compound  space group  system  theory  result
SrLa2AlN  P4/mmm, no. 123  (101) face  an ML model of the study of adsorption in HSE06+D4 (starting from r2SCAN's structures)  adsorption energy of H by HSE06+D4 -1.0 eV
Mg2SnBi  P1, no. 1  (102) face  ML-r²SCAN  adsorption energy of H by r2SCAN -0.1 eV
Cd2SeS  P-4m2, no. 115  (110) face  ML-RPBE  adsorption energy of CO by RPBE -0.2 eV
Rh2AlSi2  P-3m1, no. 164  (0001) face  an ML model of the study of adsorption in HSE06 (starting from r2SCAN+rVV10's structures)  adsorption energy of H by HSE06 0.0 eV